| formula | symmetry | functional | remark | result |
|---|---|---|---|---|
| Ba0.48Sc0.24Al0.19Ta0.09O1.35 glass | - | ML-r2SCAN+rVV10 | a learned potential made the glass | Young's modulus 63 GPa |
| Cu2Cs3I5(110) surface | Pnma | ML-r2SCAN+rVV10 | - | surface energy 0.20 J/m² |
| Ni5Rh5Ir2 | C2/m | ML-r²SCAN | - | estimated band gap 0.00 eV |
| GaCl3 | R-3 | ML-HSE | - | electronic permittivity 3.28 |